About these data: all values are estimated by a machine-learned model of the named method and are neither calculated nor measured. Some random noise has been added.

For interstitial Hf as a nearest neighbour of interstitial Hf in silicon, the complex binding energy (sum of the two neutral formation energies minus that of the neutral pair) expected from estimated HSE06 is 1.77 eV.
The total binding energy (energy released on assembling the neutral cluster from isolated neutral defects) obtained with estimated HSE06 for a complex of one vacancy and one Bi and two N on adjoining lattice sites in germanium is 5.58 eV.
We report the estimated HSE06 trapping energy (energy released when the neutral cluster binds one more neutral interstitial) for the defect in silicon made by adding a single F interstitial to a cluster of three Be substituted next to a vacancy as 3.6 eV.
Estimated HSE06 neutral complex binding energy for a single Al interstitial and the Ta interstitial in adjacent positions in the silicon lattice: 0.8 eV.
Note that the estimated HSE06 stepwise interstitial binding energy for one H atom in an interstitial position held at the vacancy-centred GeV cluster in Si (remark: all defects neutral) is 2.73 eV.
Our estimated HSE06 estimate of the pair binding energy for a pair of adjacent defects in SiGe comprising In substituting for Ge and Ag at an interstitial site (remark: all defects neutral) is 1.4 eV.
The table lists the estimated HSE06 cluster binding energy (isolated neutral vacancy and dopants minus the neutral cluster) for a single S2P2V defect in Si (Fd-3m) as 9.1 eV.
If you need the defect-defect binding energy for the Na_i defect with a single Mo interstitial as its nearest neighbour in Si (Fd-3m) (remark: all defects neutral), estimated HSE06 gives 0.64 eV.
Entry for C at an interstitial site directly beside one Sb atom in place of a host Si atom in SiGe, ordered as zinc blende (the real alloy is random): estimated HSE06 binding energy (energy released when two neutral defects form a neutral pair) = 0.7 eV.
Entry for an interstitial Cr atom adjacent to an extra Nb atom between lattice sites in germanium: estimated HSE06 binding energy (drop in energy from two distant neutral defects to one neutral pair) = 1.7 eV.
